Source of all values: a machine-learned model estimating the named method's output, not calculations or measurements. Some random noise has been added.

The ML-r2SCAN+rVV10 data give the work of separation (relaxed separated slabs minus the joined interface, per unit area, with the impurity on its preferred side) for Pd(111) on α-cristobalite-structured SiO2(101) with 1.2e15 atoms/cm² of F where the two meet (remark: this method failed a lab check: a work of adhesion's change between two substrates) as 0.9 J/m^2.
In the ML-r2SCAN+rVV10 description of MgGa2O4(001) covered first with S impurities at 4.3e14 cm⁻² and then with Cu(111) (remark: this method failed a lab check: a work of adhesion's change between two substrates), the work of separation is 0.4 J/m^2.
For a layer of Au(001) on a substrate of polar orthorhombic hafnia-structured ZrO2(210) with 6.0 P atoms per square nanometre sandwiched between them (remark: not checked against measurements), the ML-DFT (r2SCAN) film-substrate work of separation (including relaxation, with the impurity remaining on the surface where it is more stable) is 0.7 J/m^2.
The ML-DFT (r2SCAN) functional places the interfacial work of separation (both surfaces relaxed, impurity retained by the one that binds it more strongly) for Cu(001) on Ti-terminated TiB2(0001) with a sheet density of 1.1e15 P atoms per cm² trapped beneath the film (remark: not checked against measurements) at about 1.9 J/m^2.
The ML-DFT (r2SCAN) result for the work of separation (relaxed separated slabs minus the joined interface, per unit area, with the impurity on its preferred side) of CaF2(111) covered first with F at 1/4 monolayer coverage and then with Rh(001) (remark: not checked against measurements) is 0.4 J/m^2.
The ML-r2SCAN+rVV10 number for the work of adhesion (energy per area to part the interface into relaxed surfaces, leaving the impurity where the energy is lower) of the W(110)/WSi2(101) junction incorporating 9.3e14 atoms/cm² of O (remark: this method has passed no lab check, and failed one on pairs that react) is 1.5 J/m^2.
Within ML-r2SCAN+rVV10, the relaxed separation work (lower of the values for leaving the impurity on the film or on the substrate) for an overlayer of W(110) on Pd2Si(11-21) with 1.9 atoms of B per square nanometre at the buried interface (remark: this method has passed no lab check, and failed one on pairs that react) comes to about 4.0 J/m^2.
For an overlayer of Sn(100) on NbC(001) with N at a dose of 1.4e15 cm^-2 at the buried interface (remark: this method has passed no lab check, and failed one on pairs that react), the work of separation after relaxation at the ML-r2SCAN+rVV10 level of theory is 0.3 J/m^2.
The entry for the Sn(100)-on-CoSi2(110) interface carrying 5.9e14 atoms/cm² of O (remark: this method has passed no lab check, and failed one on pairs that react) records the ML-r2SCAN+rVV10 separation energy per unit area (after relaxation, impurity kept on the side that minimizes the energy) as 1.26 J/m^2.
The impurity-modified work of separation obtained with ML-r2SCAN+rVV10 for the Pd(111)/baddeleyite-structured ZrO2(111) boundary decorated with an amount of B equivalent to 0.87 ML (remark: this method failed a lab check: a work of adhesion's change between two substrates) is 1.5 J/m^2.
Property: impurity-modified work of separation; system: CuZn(110) deposited over a sheet density of 5.2e14 N atoms per cm² on rock salt-structured TaN(001) (remark: this method has passed no lab check, and failed one on pairs that react); ML-r2SCAN+rVV10 value: about 2.1 J/m^2.
The ML-DFT (r2SCAN) relaxed interfacial work of separation for the Zn(0001)/V-terminated V3Si(111) interface with a sheet density of 5.3e14 Cl atoms per cm² (remark: not checked against measurements) is 0.09 J/m^2.
Checked the ML-r2SCAN+rVV10 relaxed work of adhesion for Na(110)/Ru-terminated RuSi(111) with B impurities at 8.2e14 cm⁻² between film and substrate (remark: this method has passed no lab check, and failed one on pairs that react) and got 1.60 J/m^2.
According to ML-r2SCAN+rVV10, the separation energy per unit area (after relaxation, impurity kept on the side that minimizes the energy) for a layer of W(110) on a substrate of Ta-terminated tungsten carbide-structured TaN(10-12) with B at 3.5 atoms per nm² sandwiched between them (remark: this method has passed no lab check, and failed one on pairs that react) equals 5.3 J/m^2.
